# Neural-network predictions for known or invented materials

With ML-DD-RSH-CAM, we obtain for Se vacancy in CsAlSeS (I212121) (remark: further charges may be stable) a trap level Et − Ev (0/−) of 4.6 eV.
With ML-r2SCAN+rVV10 with HSE06 band edges, we obtain for a Zn-on-Rb antisite defect in Rb2ZnP2Se6 (P-1, #2) (remark: further charges may be stable) a trap level Et − Ev (0/−) of 1.5 eV.
With ML-r2SCAN with HSE06 band edges, we obtain for substitutional Nb on the Zr site in CH7F5N4Zr (Pnma, #62) (remark: further charges may be stable) a trap level Et − Ev (0/−) of 5.4 eV.
Calculations on substitutional Te on the O site in Cs4GeO4 (Cmcm, #63) with ML-HSE06 hybrid DFT (remark: further charges may be stable) yield a trap level Et − Ev (0/−) of 4.0 eV.
Calculations on substitutional Fe on the Mg site in MgGa2O4 (P4122, #91) with ML-r2SCAN with HSE06 band edges (remark: further charges may be stable) yield a trap level Et − Ev (0/−) of 5.1 eV.
Calculations on substitutional In on the Ga site in GaN (P63mc, #186) with ML-r2SCAN with HSE06 band edges (remark: further charges may be stable) yield a trap level Et − Ev (0/−) of 3.9 eV.
With ML-r2SCAN with HSE06 band edges, we obtain for substitutional Se on the N site in P4ON6 (Pnnm, #58) (remark: further charges may be stable) a trap level Et − Ev (0/−) of 3.5 eV.
With ML-HSE06 hybrid DFT, we obtain for substitutional Co on the Sn site in Ag2BeSnS4 (I-4, #82) (remark: further charges may be stable) a trap level Et − Ev (0/−) of 0.4 eV.
With ML-DD-RSH-CAM, we obtain for substitutional O on the P site in HgGa4P4Se (R3m, #160) (remark: further charges may be stable) a trap level Et − Ev (0/−) of 1.1 eV.
Calculations on Ca vacancy in SnCaTe2 (Pnma) with ML-HSE06 hybrid DFT (remark: further charges may be stable) yield a trap level Et − Ev (0/−) of 0.1 eV.
With ML-r2SCAN with HSE06 band edges, we obtain for substitutional Dy on the Ba site in BaAl2Sb2O7 (R32, #155) (remark: further charges may be stable; 4f levels left out) a trap level Et − Ev (0/−) of 3.7 eV.
With ML-r2SCAN with HSE06 band edges, we obtain for a P-on-Al antisite defect in B3AlP4 (P-43m, #215) (remark: further charges may be stable) a trap level Et − Ev (0/−) of 1.9 eV.
With ML-r2SCAN with HSE06 band edges, we obtain for Fe on W's site in LiGaW2O8 (P2/c) (remark: further charges may be stable) a trap level Et − Ev (0/−) of 1.6 eV.
With ML-HSE06 hybrid DFT, we obtain for Au on Sb's site in Zr3Pt4Sb4 (P-43m) (remark: further charges may be stable) a trap level Et − Ev (0/−) of 0.4 eV.
Calculations on an Au vacancy in ScAuSn (F-43m, #216) with ML-r2SCAN with HSE06 band edges (remark: further charges may be stable) yield a trap level Et − Ev (0/−) of 0.0 eV.
With ML-r2SCAN+rVV10 with HSE06 band edges, we obtain for substitutional Os on the Y site in RbYS2 (R-3m, #166) (remark: further charges may be stable) a trap level Et − Ev (0/−) of 2.3 eV.
With ML-r2SCAN with HSE06 band edges, we obtain for substitutional P on the Si site in Pr5Si2O8(SeO3)3F (P-1, #2) (remark: further charges may be stable; 4f levels left out) a trap level Et − Ev (0/−) of 3.9 eV.
Calculations on substitutional Li on the Cd site in Mg3Zn2CdTeS5 (Cm, #8) with ML-HSE06 hybrid DFT (remark: further charges may be stable) yield a trap level Et − Ev (0/−) of 0.5 eV.
Calculations on substitutional Mo on the Nb site in CsNbAs2O6 (P-1, #2) with ML-r2SCAN with HSE06 band edges (remark: further charges may be stable) yield a trap level Et − Ev (0/−) of 3.1 eV.
Calculations on substitutional O on the Se site in Zn3GaAlSe6 (R3, #146) with ML-DD-RSH-CAM (remark: further charges may be stable) yield a trap level Et − Ev (0/−) of 2.6 eV.
Calculations on substitutional Mn on the Y site in Cs3Y(PO4)2 (P21, #4) with ML-r2SCAN with HSE06 band edges (remark: further charges may be stable) yield a trap level Et − Ev (0/−) of 3.0 eV.
With ML-HSE06 hybrid DFT, we obtain for O vacancy in Ti4WO11 (C2) (remark: further charges may be stable) a trap level Et − Ev (0/−) of 3.4 eV.
With ML-r2SCAN with HSE06 band edges, we obtain for substitutional C on the Sn site in Ta2RuPtSn2 (I-42d, #122) (remark: further charges may be stable) a trap level Et − Ev (0/−) of 1.0 eV.
With ML-DD-RSH-CAM, we obtain for N on Te's site in Y2ZrGeTe6 (R-3m) (remark: further charges may be stable) a trap level Et − Ev (0/−) of 0.0 eV.